Estimates, from a fitted model

Table. ML-estimated lattice thermal conductivity [W/m·K].
CsNdZnSe3 [Cmcm] 1.0
RuS₀.₄₈₇₅O₁.₄₆₂₅ 20
As₂EuGe₂ 2.9
Al₂CoPRu₄ 6.2
As₁₃Eu₁₀Te₆ 1.3
SnBSbS4 1.3
GePdSm 2.6
Pb3Y0.04Sb1.93Te0.07 0.67
Er0.95Tm0.05PIr 4.3
K₂S₃Zr 1.5
Fe₁.₈Ni₁.₂P 4.5